Output of a DFT surrogate for materials that may not exist (not first-principles results)

At the ML-r2SCAN level, rhombohedral Na3Cr3SnO8 (sodium chromium tin oxide) (R-3m, #166) (temperature: 300) shows an average lattice thermal conductivity κ_L at 300 K without isotope scattering (Boltzmann transport equation, r2SCAN) of 11.6 W/m-K.

At the ML model of a learned potential level, a-Y₁₆.₅Si₁₅Ta₆O₄₈.₁N₁₄.₄ shows a mass density (ρ) of 4.90 g/cm³.